These calculated values have been blurred a little, so none is exact

Task: estimate the approximate HSE result for an indium–vacancy defect pair (In_Hf–Va_O) in baddeleyite-type hafnium dioxide.
Answer: (−/2−) thermodynamic transition level below the conduction band edge -0.01 eV

Task: estimate the approximate HSE result for a scandium-for-aluminum substitution (Sc_Al) in AlN (aluminium nitride) (remark: at or just beyond a band edge in HSE06).
Answer: (0/−) thermodynamic transition level below the conduction band edge -0.56 eV

Q: What does approximate HSE give for an arsenic–phosphorus defect pair (As_N–P_N) in GaN (gallium(III) nitride)?
A: The (+/0) thermodynamic transition level below the conduction band edge is 2.61 eV.

Q: What does approximate HSE give for an aluminum–titanium defect pair (Al_Mg–Ti_Mg) in MgO (magnesia)?
A: The (3+/2+) thermodynamic transition level below the conduction band edge is 3.74 eV.

Task: estimate the approximate HSE result for Hf on Al's site next to a vacancy of O in rhombohedral LaAlO3 in R-3c.
Answer: (3+/2+) thermodynamic transition level below the conduction band edge 2.11 eV

Q: What does approximate HSE give for Cl on C's site next to vanadium (V, which isn't a vacancy) on Si's site in 4H-SiC in P63mc?
A: The (3+/2+) thermodynamic transition level below the conduction band edge is 2.71 eV.

Q: What does approximate HSE give for an arsenic–magnesium defect pair (As_Si–Mg_Si) in alpha-quartz silicon dioxide (remark: the host may rearrange around As_Si–Mg_Si(+1))?
A: The (+/0) thermodynamic transition level below the conduction band edge is 6.03 eV.

Q: What does approximate HSE give for Ca on Zr's site next to Cl on O's site in monoclinic ZrO2 in P21/c?
A: The (−/2−) thermodynamic transition level below the conduction band edge is -0.32 eV.

Task: estimate the approximate HSE result for P on Si's site next to a vacancy of Si in ZrSiO4 in I41/amd (remark: the host may rearrange around P_Si–v_Si(+3); P_Si–v_Si(+3) has rearranged away from the named sites; the host may rearrange around P_Si–v_Si(+2); P_Si–v_Si can rearrange into a lower defect; a lower state of P_Si–v_Si(+2) may be missing; a lower state of P_Si–v_Si(+3) may be missing).
Answer: (3+/2+) thermodynamic transition level below the conduction band edge 5.85 eV